Calculated results with some random noise added

4H-silicon carbide, Ti_i migration, +2 charge state, unpaired electrons: 2 / approximate r²SCAN / migration barrier (within the (0 0 1) plane) 3.03 eV
wurtzite gallium nitride, In_i migration, +1 charge state / approximate r²SCAN (remark: In r2SCAN a form with the displaced host atom further from the guest, or the host further rearranged, lies up to 0.2 eV below the lowest compact form) / migration barrier (within the (0 0 1) plane) 1.59 eV